Learned estimates of DFT results for materials that may not exist (not simulated directly):

At the ML-r²SCAN level, NiCd2 (C2/m, monoclinic) shows a G of 29.5 GPa.
At the ML-r²SCAN level, CsMo6Te7 (R-3) shows a G of 13.6 GPa.
At the ML-r²SCAN level, SnTiS4 (P2/m, monoclinic) shows a G of 18.4 GPa.
At the ML-GGA-PBEsol level, Ti2CP (R-3m, rhombohedral) shows a G of 126 GPa.